According to ML-r²SCAN + spin-orbit coupling, HfIn2ZnN4 (#121) has a r2SCAN gap with the coupling of 1.2 eV.
At the ML-r²SCAN + spin-orbit coupling level, ordered Na0.5Rb0.5Br (#166) shows a r2SCAN gap with the coupling of 4.8 eV.
According to ML-r²SCAN + spin-orbit coupling, NaCs5H6 (#12) has a r2SCAN gap with the coupling of 2.8 eV.
According to ML-r²SCAN + spin-orbit coupling, Rb2LiIrCl6 (I4/m) has a r2SCAN gap with the coupling of 1.9 eV.
At the ML-r²SCAN + spin-orbit coupling level, Y2SrF8 (#8) shows a r2SCAN gap with the coupling of 7.9 eV.
At the ML-r²SCAN + spin-orbit coupling level, Mg6Se5S (#12) shows a r2SCAN gap with the coupling of 2.5 eV.
According to ML-r²SCAN + spin-orbit coupling, Ta2ZrO7 (#14) has a r2SCAN gap with the coupling of 3.6 eV.
At the ML-r²SCAN + spin-orbit coupling level, V2AcGdO8 (#186) shows a r2SCAN gap with the coupling of 3.6 eV.
According to ML-r²SCAN + spin-orbit coupling, RaSnTi2O6 (Cmcm) has a r2SCAN gap with the coupling of 2.5 eV.
According to ML-r²SCAN + spin-orbit coupling, Ce2TlRb3S6 (#12) has a r2SCAN gap with the coupling of 0.5 eV.
According to ML-r²SCAN + spin-orbit coupling, K3PO3F2 (#42) has a r2SCAN gap with the coupling of 5.2 eV.
At the ML-r²SCAN + spin-orbit coupling level, InSbSe3 (#12) shows a r2SCAN gap with the coupling of 0.5 eV.
According to ML-r²SCAN + spin-orbit coupling, CaNa2SbH (#123) has a r2SCAN gap with the coupling of 1.0 eV.
At the ML-r²SCAN + spin-orbit coupling level, RhP3O9 (#9) shows a r2SCAN gap with the coupling of 2.3 eV.
According to ML-r²SCAN + spin-orbit coupling, C14H18Ga2I4O2 (#2) has a r2SCAN gap with the coupling of 3.4 eV.
According to ML-r²SCAN + spin-orbit coupling, PbScBiO5 (#31) has a r2SCAN gap with the coupling of 1.5 eV.